compound & functional & remark & average cation CN \\
\hline
amorphous Co54Al16B16Te14 oxide & ML-r2SCAN+rVV10 & a learned potential made the glass & 4.4 \\
amorphous Hf–Si–Y–O–N (23.3 at.% Hf, 8.4 at.% Si, 4.7 at.% Y, 49.6 at.% O and 14 at.% N) & ML-r2SCAN+rVV10 & a learned potential made the glass & 5.7 \\
amorphous Sc52Ca48 oxide & ML-r2SCAN+rVV10 & a learned potential made the glass & 5.6 \\
amorphous Al–Sr–Si–Hf–O (26.3 at.% Al, 8.1 at.% Sr, 3.6 at.% Si, 2.4 at.% Hf and 59.6 at.% O) & ML-r2SCAN+rVV10 & a learned potential made the glass & 4.9 \\